Within ML-r²SCAN, Sr3Ga2O6 (R-3c) (at 300 K) is found to have an isotopically pure lattice thermal conductivity of 1.90 W/mK.
Within an ML model of a dielectric-dependent hybrid with spin–orbit coupling, β-Al0.75Ga1.25O3/β-AlGaO3 on β-Al0.25In0.25Ga1.5O3(−201) (remark: this method failed a lab check) is found to have a conduction band offset ΔEc (positive if lower in β-Al0.75Ga1.25O3) of 0.25 eV.
Within ML-r2SCAN with HSE06 band edges, a TiGa3 contact on Si(100), with segregated As (remark: this method failed a lab check) is found to have an n-type Schottky barrier height of 0.28 eV.
Within ML-r2SCAN+rVV10 with HSE06 band edges, RuO2(100) (P4_2/mnm) on a CdP2(100) (Pna2_1) substrate (remark: this method failed a lab check) is found to have an n-type Schottky barrier height of 1.38 eV.